# Properties predicted by machine learning (not calculations)

ML-DFT-r2SCAN run on YIr/Ga2AsP(001) finished: interfacial energy = -0.30 J/m²
ML-DFT-r2SCAN run on Au3Zn/GaP(110) finished: interfacial energy = 0.70 J/m²
ML-DFT-r2SCAN run on TiS/ZnS(110) finished: interfacial energy = 0.52 J/m²
ML-DFT-r2SCAN run on PtSn4/α-Ga2O3(0001) finished: interfacial energy = 1.12 J/m²
ML-DFT-r2SCAN run on TaCr2/GaAs(110) finished: interfacial energy = 1.11 J/m²
ML-DFT-r2SCAN run on PdCu3/BAs(001) finished: interfacial energy = 0.82 J/m²
ML-DFT-r2SCAN run on FeNi on GaAs(001) finished: interfacial energy = 2.04 J/m²
ML-DFT-r2SCAN run on TiSb2/3C-SiC(110) finished: interfacial energy = 2.22 J/m²
ML-DFT-r2SCAN run on Ca2N/AlGaAs2(001) finished: interfacial energy = -0.61 J/m²
ML-DFT-r2SCAN run on NiAs2/Si(001), with interfacial Ca finished: interfacial energy = 0.45 J/m²
ML-DFT-r2SCAN run on LaSi2/Ga2AsP(110) finished: interfacial energy = 0.07 J/m²
ML-DFT-r2SCAN run on Hf5Si3/Cd2SeTe(001) finished: interfacial energy = 0.09 J/m²
ML-DFT-r2SCAN run on ScSb/Si(110), with interfacial Be finished: interfacial energy = 0.97 J/m²
ML-DFT-r2SCAN run on MgPd on Si(001) finished: interfacial energy = 0.54 J/m²
ML-DFT-r2SCAN run on Co2Si/Si(001) finished: interfacial energy = 0.85 J/m²
ML-DFT-r2SCAN run on LaPt2/α-Ga2O3(0001) finished: interfacial energy = -1.18 J/m²
ML-DFT-r2SCAN run on Sc/InAlAs2(110) finished: interfacial energy = -2.55 J/m²
ML-DFT-r2SCAN run on MgB2/InGaAs2(001) finished: interfacial energy = 0.69 J/m²
ML-DFT-r2SCAN run on Li/Ga2AsSb(110) finished: interfacial energy = -2.76 J/m²
ML-DFT-r2SCAN run on Zr2Rh/InP(110) finished: interfacial energy = -0.85 J/m²
ML-DFT-r2SCAN run on ScB2 on Ge(110) finished: interfacial energy = 1.06 J/m²
ML-DFT-r2SCAN run on BaGe on Ge(001) finished: interfacial energy = 0.30 J/m²
ML-DFT-r2SCAN run on TiNi/InGaAs2(001) finished: interfacial energy = 0.15 J/m²
ML-DFT-r2SCAN run on MoNi4/Si(111), with interfacial P finished: interfacial energy = -0.73 J/m²